The numbers that follow are not calculations or measurements: all are machine-learned estimates of what the specified method would give. Some random noise has been added.

Within the surrogate r2SCAN approximation, the segregation energy (energy change on moving the dopant from inside the semiconductor to its most stable interface site) for the Cu interstitial located at the Si(001)/amorphous Zn0.7Zr0.3O1.3 boundary (remark: an idealized interface; a learned potential made the glass) takes the value -1.0 eV.
System: Sb(0001) on Mo-ended A15-type Mo3Si(001) with O impurities at 7.4e14 cm⁻² where the two meet (remark: this method has passed no lab check, and failed one on pairs that react); functional: surrogate r2SCAN+rVV10; relaxed separation energy per unit area: 1.11 J/m².
We report the surrogate HSE06 neutral-interstitial binding energy for an interstitial Nb atom attached to a complex of one vacancy and four S on adjoining lattice sites in Ge (Fd-3m) as 1.9 eV.
Note that the surrogate r2SCAN segregation energy for substitutional Te on the Ge site at the interface of ErSi on Ge(001) (remark: an idealized interface) is -2.2 eV.
The surrogate HSE06 functional places the binding energy (drop in energy from two distant neutral defects to one neutral pair) for Al on the Si sublattice with the Ta_i defect as its nearest neighbour in zircon, ZrSiO4 at about 6.35 eV.
Note that the surrogate HSE06 defect-defect binding energy for a pair of adjacent defects in BN (F-43m) comprising an interstitial Zn atom and Bi at a site normally held by N (remark: all defects neutral) is about -0.63 eV.
Checked the surrogate HSE06 complex binding energy (sum of the two neutral formation energies minus that of the neutral pair) for the P_N substitutional defect next to Ru substituting for Ga in GaN and got 2.0 eV.
For a complex of the Bi_B substitutional defect and the Al interstitial at nearest-neighbour separation in BAs, surrogate HSE06 gives the defect binding energy (pair and separate parts all uncharged, positive means bound) as about -0.4 eV.
